formula, theory, remark, electron injection barrier [eV]
4H-SiC(0001̄)–VIr₃ interface, ML-r2SCAN with HSE06 band edges, this method failed a lab check, 1.23
diamond(110)–Ti₅Sn₃ interface, ML-r2SCAN with HSE06 band edges, this method failed a lab check, 4.29
GaN(0001̄)–Nb₃Os interface, ML-r2SCAN with HSE06 band edges, this method failed a lab check, 0.86
GaAs(100)–Ag₃Sb interface, ML-r2SCAN with HSE06 band edges, this method failed a lab check, 0.85
Si(111)–YRh₂ interface, ML-r2SCAN with HSE06 band edges, this method failed a lab check, 0.53
NbNi3 on O-terminated diamond(111), ML-r2SCAN with HSE06 band edges, this method failed a lab check, 3.64
GaSb(110)–LaRh₃ interface, ML-r2SCAN with HSE06 band edges, this method failed a lab check, 0.36
MoB on diamond(111), ML-r2SCAN with HSE06 band edges, this method failed a lab check, 4.47